Estimates, from a fitted model

In Gd3Ga3Fe2O12 the ML-estimated volume per atom is 11.8 Å³ at room temperature.
The ML-estimated volume per atom of Na2K2B10S17 lies near 20.3 Å³ per atom.
Furthermore, KAg3Ti2Si12S30 exhibits an ML-estimated volume per atom of 24.9 Å^3.
Similarly, the ML-estimated volume per atom of Cs2ZnF4 (P42/mnm) is 20.4 Å³ per atom.
In what follows, the ML-estimated volume per atom of AgBiSb4O12 is taken as 12.81 Å³ per atom.